# Machine-learning estimates for possibly hypothetical materials

With ML-r2SCAN+U, we obtain for PbCrF5 (space group C2/c) an average electron effective mass of 1.74 m_0. Calculations on orthorhombic magnesium zinc manganese oxide Mg<sub>14</sub>ZnMnO<sub>16</sub> (space group Pmmm, orthorhombic) with ML-r2SCAN+U yield an average electron effective mass of 0.35 m_0. With ML-r2SCAN+rVV10, we obtain for triclinic Bi1 F1 O3 Zr1 (space group P-1, triclinic) an average electron effective mass of 0.94 m_0. Calculations on tetragonal Br2 Gd2 Hg3 O5 (space group P4mm, tetragonal) with ML-r²SCAN yield an average electron effective mass of 0.34 m_0. With ML-r2SCAN+U, we obtain for monoclinic As2 Ca1 Fe2 O8 (space group C2/c, monoclinic) an average electron effective mass of 0.47 m_0. With ML-r2SCAN+U, we obtain for Hf2Ti2Ni2GeO12 (space group P1) an average electron effective mass of 7.4 m_0. With ML-r²SCAN, we obtain for cubic Br3 Eu2 Li1 N2 S1 (space group Fd-3m, cubic) an average electron effective mass of 1.93 m_0. Calculations on orthorhombic Hg2 I11 Li2 Sn1 Yb3 (space group P2<sub>1</sub>2<sub>1</sub>2<sub>1</sub>, orthorhombic) with ML-HSE06 with spin-orbit coupling where it matters, over all directions yield an average electron effective mass of 0.66 m_0. With ML-r²SCAN, we obtain for Mg2ZnBN3 (space group P63/mmc) an average electron effective mass of 0.30 m_0. With ML-r²SCAN, we obtain for La2P3N7 (space group C2/c) an average electron effective mass of 1.57 m_0. Calculations on cubic cesium bismuth selenide Cs<sub>3</sub>BiSe<sub>3</sub> (space group P2<sub>1</sub>3, cubic) with ML-r²SCAN yield an average electron effective mass of 4.5 m_0. Calculations on rhombohedral Ga1 O5 Sb1 Sr1 (space group R32, rhombohedral) with ML-r²SCAN yield an average electron effective mass of 0.37 m_0.